{"compound": "CaGeSiO5", "space_group": "C2/c", "system": "Al on Ge's site", "method": "ML-r2SCAN with HSE06 band edges", "remark": "further charges may be stable", "ε(0/-) − Ev [eV]": 1.58}
{"compound": "Sr₂CdTeO₆", "space_group": "C2/m, no. 12", "method": "ML-r2SCAN meta-GGA", "electronic dielectric constant": 3.83}
{"compound": "BiB₃Te₆", "space_group": "P2₁/c, no. 14", "system": "for T = 300 K", "method": "ML-r2SCAN meta-GGA", "lattice thermal conductivity without isotope scattering [W/m·K]": 1.26}
{"compound": "BaO (100)/ScAl₃N₄ (010) [wurtzite (11-20)]", "method": "ML-r2SCAN+rVV10", "remark": "this method failed a lab check", "ideal work of separation (W_sep) [J/m2]": 1.62}